Formula	Theory	Remark	Ideal work of separation with unrelaxed surfaces [J/m²]
amorphous ZrO2 with a Bi3Si overlayer	ML-DFT (r2SCAN)	a learned potential made the glass	0.38
amorphous Al2O3 with a largely disordered NiTa overlayer	ML-DFT (r2SCAN)	a learned potential made the glass	3.26
Pb3Co on amorphous ZrO2	ML-DFT (r2SCAN)	a learned potential made the glass	0.23
largely disordered Tl3Ti on amorphous HfO2	ML-DFT (r2SCAN)	a learned potential made the glass	1.29
amorphous ZrO2 with a crystalline Ir3Cu overlayer, with 7 interfacial O atoms per nm²	ML-DFT (r2SCAN)	a learned potential made the glass	1.78
ZnNb on amorphous ZrO2 with 4.5 O/nm² between them	ML-DFT (r2SCAN)	a learned potential made the glass	3.13
amorphous HfO2 with a crystalline Sn3HfC4 overlayer	ML-DFT (r2SCAN)	a learned potential made the glass	1.46
amorphous SiO2 with a Co3W overlayer	ML-DFT (r2SCAN)	a learned potential made the glass	1.08
amorphous ZrO2 with an AuMg overlayer, with 2 interfacial O atoms per nm²	ML-DFT (r2SCAN)	a learned potential made the glass	3.14
amorphous HfO2 with a Ga3Co overlayer, with 4.5 interfacial O atoms per nm²	ML-DFT (r2SCAN)	a learned potential made the glass	2.42
amorphous HfSiO4 with a crystalline Cu3W overlayer, with 4.5 interfacial O atoms per nm²	ML-DFT (r2SCAN)	a learned potential made the glass	1.65
amorphous ZrO2 with a Bi3La overlayer	ML-DFT (r2SCAN)	a learned potential made the glass	1.55
Re3Hf on amorphous SiO2	ML-DFT (r2SCAN)	a learned potential made the glass	2.36
amorphous ZrO2 with a CoRu overlayer, with 4.5 interfacial O atoms per nm²	ML-DFT (r2SCAN)	a learned potential made the glass	2.33
amorphous SiO2 with a V3W overlayer	ML-DFT (r2SCAN)	a learned potential made the glass	2.49
amorphous HfO2 with a Ru3W overlayer, with 7 interfacial O atoms per nm²	ML-DFT (r2SCAN)	a learned potential made the glass	2.29